Rough figures, taken from calculations and perturbed at random

* α-quartz SiO2, substitutional Hf on the Si sublattice paired with Mg at a Si site: approximate HSE06 energy of the -1/-2 transition above the valence band top 3.88 eV
* silicon, Bi at a Si site paired with the Si vacancy: approximate HSE06 binding energy when E_F lies at the valence band's top 0.85 eV
* wurtzite GaN, one F atom in place of a host N atom and the F-on-N substitution on neighbouring sites: approximate HSE06 transition level above valence band (+2/0) 2.76 eV
* monoclinic HfO2, Ti on Hf's site next to Y on Hf's site: approximate HSE06 energy of the 0/-1 transition above the valence band top 0.82 eV
* zinc-blende InP (F-43m), Se_P substitution next to a Si_In substitution: approximate HSE06 binding energy (positive if they attract) (between neutral defects) -0.29 eV
* 4H-SiC, Ti_Si-N_i pair: approximate HSE06 (remark: Ti_Si–N_i can rearrange into a lower defect; N_i can rearrange into a lower defect) binding energy of the +2 complex 1.26 eV
* zinc-blende GaP (F-43m), O at a P site next to a V_Ga vacancy: approximate HSE06 energy of the 0/-1 transition above the valence band top 0.27 eV
* quartz-type GeO2, complex of Hf on the Ge sublattice and a vacant O site at nearest-neighbour separation: approximate HSE06 neutral-state association energy -0.97 eV
* Al2O3 (R-3c), Ta migration by the interstitial mechanism, corundum, charge +2, unpaired electrons: 1: approximate r2SCAN activation energy for migration (along [0 0 1]) 2.84 eV
* Hf0.5Zr0.5O2 in hafnia's polar orthorhombic form, with Hf and Zr in alternate (001) planes, nearest-neighbour pair of N on the O sublattice and substitutional Ta on the Hf site: approximate HSE06 fixed-charge binding energy (q = 0) 0.75 eV
* β-Si3N4, nearest-neighbor pair of a V_N vacancy and O on the N site: approximate HSE06 (remark: the host may rearrange around O_N(0)) binding energy (positive if they attract) (O_N(0) + v_N(-1) → O_N–v_N(-1)) 1.64 eV
* monoclinic ZrO2 (P21/c), C on O's site next to a vacancy of O: approximate HSE06 (remark: C_O–v_O(+6) may not be converged) transition level above valence band (+6/0) 2.61 eV
* wurtzite AlN, Ge_Al-O_N complex: approximate HSE06 binding energy when E_F lies at the valence band's top -0.78 eV
* c-BN, Be on B's site next to a vacancy of B: approximate HSE06 (remark: Be_B–v_B can rearrange into a lower defect) binding energy evaluated at the valence band's top 0.54 eV
* fluorite CaF2, +1 state of In in interstitial configuration: approximate HSE06 (remark: r2SCAN's barrier changed by -0.34 eV from the smaller supercell to the larger, so it may not be converged in the cell's size) diffusion barrier (in all three dimensions) 1.65 eV
* rock-salt MgO, V_Mg vacancy: approximate HSE06 0/-1 level relative to the VBM 0.87 eV
* CoSi2, vacancy-assisted Mn on Co sites (with V_Co), fluorite-type: approximate r2SCAN (remark: The search reached its limit of time before it had tried every likely hop, so a lower path is likelier than usual) energy barrier for diffusion (excluding formation) (at least along [0 1 1]) 2.5 eV
* La2O3 (P-3m1), Sn migration by the interstitial mechanism, hexagonal, charge 0: approximate r2SCAN long-range migration barrier (within the (0 0 1) plane) 0.75 eV
* β-Ga2O3 (C2/m), Li on the Ga sublattice in the first coordination shell of a vacancy on the O sublattice: approximate HSE06 position of the +1/0 level above the VBM 0.19 eV
* InGaZnO4 (P2/m), nearest-neighbour pair of the Hf-on-In substitution and the Ga monovacancy, an ordered alloy: approximate HSE06 (remark: Hf_In–v_Ga can rearrange into a lower defect; v_Ga(-2) can rearrange into a lower defect; v_Ga can rearrange into a lower defect) energy gain upon Hf_In(+1) + v_Ga(-2) → Hf_In–v_Ga(-1) 0.75 eV
* cubic diamond (C), Ge on C's site next to P on C's site: approximate HSE06 binding energy with pair and constituents neutral -2.14 eV
* c-In2O3, magnesium atom occupying an indium site next to a V_O vacancy: approximate HSE06 ε(+2/+1) referenced to the valence band edge -0.02 eV
* BAs, Si substituting B and migrating via a B vacancy [-2], zinc-blende: approximate r2SCAN energy barrier for diffusion (excluding formation) (in all three dimensions) 3.62 eV
* zircon (ZrSiO4), nearest-neighbor pair of the oxygen vacancy and yttrium replacing a zirconium atom: approximate HSE06 stabilization energy of the pair in Y_Zr(-1) + v_O(0) → Y_Zr–v_O(-1) 0.24 eV